Estimates, from a fitted model

# ML-estimated melting point [K]
Ag$_2$HgGeSe$_4$ is 986
Mg$_3$Se$_3$N$_2$O$_{17}$ is 791
RbZnCl$_3$ (#221) is 664
SnRu$_2$ is 1669
BaBe13 is 1789
Li$_4$Si$_2$BrF$_{13}$ is 682
TlErTe$_2$ is 1497
Re$_2$Ni is 2278
C$_{0.752}$N$_{0.188}$Ta is 3692
Cs$_2$Se is 919
FCl is 176
PInCl$_6$ is 362
Cl$_2$O$_3$ is 257
B$_{13}$H$_{16}$Rh is 513
Li$_3$Gd$_3$ZnS$_7$ is 1524
Sr$_2$Pd$_{17}$ is 1693
Na$_4$MnO$_3$ is 1230
Ta$_3$Pd$_2$Cl$_{19}$ is 562
Er$_2$Tl is 1626
ZrI$_4$ is 707
K$_9$La$_3$Te$_2$I$_8$Cl$_{18}$ is 762
K$_3$MnI$_5$ is 710
Ga3As2Se2Au is 1247
Mn2Nd is 1268
Cs$_3$BCl$_6$ is 638
rubidium terbium fluoride (Rb₃TbF₆) (Fm3̄m) is 1278
stannite MgCu$_2$SnSe$_4$ is 1100
Sb4N3F11 is 502
ReHO$_4$ is 507
Gd$_2$Hf is 1640
CaBr$_2$O$_6$ is 726
Cs$_2$ZrCdBr$_8$ is 892